Mg1 O7 Ra2 Sn2 [P-421m, #113] by ML-r2SCAN+rVV10 -> predicted band gap 3.02 eV
Fm-3m Co2MnSi(111) on Cmc21 Si2N2O(110) by ML-r2SCAN+rVV10 (remark: this method failed a lab check) -> work of separation 2.61 J/m2
(11-26)-oriented Bi1 Dy1 Se3 surface [R3m, #160] by ML-DFT-r2SCAN (remark: 4f levels left out) -> VBM depth below vacuum 5.45 eV
ordered K0.375Rb0.125Na0.5DyO2 [P1, #1], Ca substitutional on Na by ML-DFT-HSE06 (remark: further charges may be stable; 4f levels left out) -> ε(−1/0) − E_v 5.12 eV
Ba1 Mn1 Sb1 Te8 Zn4 [P-43m, #215], neutral vacancy on the Mn sublattice, Mn-rich chemical potentials by ML-r2SCAN+rVV10 -> ΔE_f 1.71 eV
amorphous Hf34.8Al4.3O30.4N30.4 by ML-r2SCAN with HSE06's shift (remark: a learned potential made the glass; this method failed a lab check) -> predicted optical band gap (Tauc) 3.28 eV
Y2Pt2Zn15 [R-3m] by ML-DFT-r2SCAN -> B_0 109 GPa
(211)-oriented In1 Mn1 Ni1 Rh1 surface [F-43m, #216] by ML-DFT-r2SCAN -> ΔE_N* (r2SCAN) -0.32 eV
amorphous Si34.9P5.2O13.8N46.1 by ML-r2SCAN+rVV10 (remark: a learned potential made the glass) -> mass density ρ_m 2.96 g/cc
(001)-oriented ordered K1.5Rb1.5Bi5P6O24 surface [C2/c, #15] by ML-DFT-r2SCAN -> E_surf 0.46 J/m2
ScB2 on diamond(111) by ML-r2SCAN with HSE06 band edges (remark: this method failed a lab check) -> Schottky barrier height for electrons 4.37 eV
(20-1)-oriented C4 Cr3 Mo3 surface [C2/m, #12] by ML-DFT-r2SCAN -> E_surf 2.05 J/m2
TbMoO4Br [P-1] by ML-r2SCAN+rVV10, averaged at 300 K -> average effective mass of holes 1.12 m_e
Eu1 Ni4 P3 [C2/m, #12] by ML-DFT-r2SCAN -> predicted band gap 0.00 eV
Nb5Rh2In4 [Pbam], neutral Nb vacancy, Nb-rich by ML-DFT-r2SCAN -> ΔE_f 1.36 eV
Fe16 Ni32 Si15 [Im-3m, #229] by ML-DFT-r2SCAN -> B_0 212 GPa
Cd1 H2 O7 P2 [C2/c, #15] by ML-r2SCAN+D3 -> heat of formation -1.94 eV atom⁻¹
LiAgGa2O4 [P63/mmc], Zn on Ga's site by an ML model of the study of a defect (r2SCAN, against HSE06's band edges, with one trapped carrier's self-interaction removed) (remark: further charges may be stable) -> ΔH_f of the defect at E_F = E_VBM + E_g/2 in its most favorable growth limit 0.51 eV
GdSi2/InAs (001) Schottky contact by ML-DFT-r2SCAN -> interfacial energy σ -0.48 J/m2
Am [P63/mmc], (10-14) surface by ML-DFT-r2SCAN -> work function 2.90 eV
Ru5Si3 (010) contact on Na2S (111) by ML-r2SCAN+rVV10 with HSE06 band edges (remark: this method failed a lab check) -> Schottky barrier height for electrons 0.91 eV
Mo1 O6 Y2 [C2, #5] by ML-r2SCAN+U -> B_0 124 GPa
Pnma Pt2Ge3(100) on Pca21 ZrO2(100) by ML-r2SCAN+rVV10 (remark: this method failed a lab check) -> work of separation 1.15 J/m2
In1 Sc3 Se9 Si1 [P21, #4] by ML-r2SCAN+rVV10 -> heat of formation -1.23 eV atom⁻¹
Br6 Hf1 Na2 [P-31m, #162] by ML-DFT-HSE06 -> predicted band gap 4.42 eV
orthorhombic CsClO4 by ML-DFT-r2SCAN -> high-frequency dielectric constant 2.22
amorphous In-Y-Hf-O (cation ratio In:Y:Hf = 64:18:18) by ML-r2SCAN+rVV10 (remark: a learned potential made the glass) -> Young's modulus 113 GPa
amorphous Ge35Se57S8 by an ML model of a learned potential -> ρ_mass 3.90 g/cc
amorphous Si30.6Al8.6O34N26.7 by ML-r2SCAN+rVV10 (remark: a learned potential made the glass) -> Young's modulus 159 GPa
monolayer α-In2Se3 (tetrahedral In down) on Al(100) by ML-r2SCAN+rVV10 -> unrelaxed W_sep 0.29 J/m2
(112)-oriented Pt5 Ti3 surface [C2/m, #12] by an ML model of the study of adsorption in HSE06+D4 (starting from r2SCAN's structures) -> N* adsorption energy ΔE_ads (hybrid DFT, HSE06+D4) -1.27 eV
C13H13N3O2S [P-1] by ML-r2SCAN+rVV10 -> predicted band gap 2.68 eV